# Machine-learning estimates for possibly hypothetical materials (not first-principles results)

| Crystal | Theory | Remark | Density [g/cm³] |
|---|---|---|---|
| amorphous 50.4La₂O₃–36.1HfO₂–13.5ZrO₂ (mol%) | ML-r2SCAN+rVV10 | a learned potential made the glass | 6.88 |